Estimates for ideal, clean interfaces

tetragonal Zr3Si(100) on a cubic Rb3AuO(100) substrate; ML-estimated r²SCAN+rVV10 (remark: this method failed a lab check: work of separation); work of separation 1.87 J/m²
trigonal SiTe2(01-11) on an orthorhombic PtGe(001) substrate; ML-estimated r²SCAN+rVV10; work of separation 1.14 J/m²
rhombohedral LaCuO3(10-14) on a monoclinic La2Si2O7(011) substrate; ML-estimated r²SCAN+rVV10 (remark: this method failed a lab check: work of separation); work of separation 0.93 J/m²
P21/m HfSe3(10-1) on I-42d CuAlS2(110); ML-estimated r²SCAN+rVV10; work of separation 0.53 J/m²
cubic LaPd3(111) on a cubic TmAu(111) substrate; ML-estimated r²SCAN+rVV10; work of separation 2.46 J/m²
hexagonal Ti(10-11) on a hexagonal VB2(10-11) substrate; ML-estimated r²SCAN+rVV10; work of separation 4.96 J/m²
orthorhombic ScSi(010) on a fcc Au(110) substrate; ML-estimated r²SCAN+rVV10; work of separation 3.14 J/m²
hexagonal Mo2GaC(0001) on an orthorhombic SrSn(111) substrate; ML-estimated r²SCAN+rVV10; work of separation 2.61 J/m²
Fm-3m KBr(100) on Aea2 Si2CN4(100); ML-estimated r²SCAN+rVV10; work of separation 0.43 J/m²
tetragonal AcOCl(001) on a cubic MgRh2O4(100) substrate; ML-estimated r²SCAN+rVV10; work of separation 1.65 J/m²
fcc Ac(100) on a cubic TiIr3(110) substrate; ML-estimated r²SCAN+rVV10; work of separation 3.73 J/m²
hexagonal TaB2(0001) on a scheelite CaWO4(101) substrate; ML-estimated r²SCAN+rVV10 (remark: this method failed a lab check: work of separation); work of separation 0.95 J/m²